Approximate values from a learned model for known or invented materials (not first-principles results):

According to an ML model of the study of adsorption in HSE06+D4 (starting from r²SCAN's structures), the (041) surface of Ru4Ge (Cm) has an adsorption energy of HCOO by HSE06+D4 of -1.8 eV.
According to ML-RPBE, the (011) surface plane of monoclinic Sr6P2NS (P21/c) has an adsorption energy of H by RPBE of -0.9 eV.
According to ML-RPBE, the (331) surface of MnRh2Se4 (Fd-3m) has an adsorption energy of H by RPBE of 0.0 eV.
According to an ML model of the study of adsorption in HSE06 (starting from r²SCAN's structures), the (010) surface plane of triclinic TaNiSn (P-1) has an adsorption energy of Cl by HSE06 of -1.9 eV.
At the ML model of the study of adsorption in HSE06 (starting from r²SCAN's structures) level, the (001) surface plane of tetragonal BaVSi2O7 (I4/m) shows an adsorption energy of H by HSE06 of -0.3 eV.
At the ML-RPBE level, the (20-1) surface plane of monoclinic ordered Sc3PSe1.5S0.5 (C2/m) shows an adsorption energy of CO by RPBE of -0.6 eV.
According to ML-DFT (r2SCAN), the (112) surface of Ba3Ag4Sn2 (C2/m) has an adsorption energy of N by r2SCAN of 0.3 eV.
At the ML-RPBE level, the (10-11) surface plane of hexagonal ordered PdTe1.5Se0.5 (P63mc) shows an adsorption energy of CO by RPBE of -0.3 eV.
According to ML-RPBE, the (100) surface of CoGa5(BSe3)6 (P-1) has an adsorption energy of O by RPBE of 1.3 eV.
According to ML-BEEF-vdW, on RPBE's structures, the (100) surface plane of cubic BiKO4 (P-43m) has an adsorption energy of O by BEEF-vdW of 2.9 eV.
According to ML-DFT (r2SCAN), the (112) surface plane of tetragonal CaPdY4AuSn (P4/mmm) has an adsorption energy of H by r2SCAN of -1.0 eV.
At the ML-DFT (r2SCAN) level, the (111) surface of GdSn3 (Pm-3m) shows an adsorption energy of H by r2SCAN of 0.4 eV.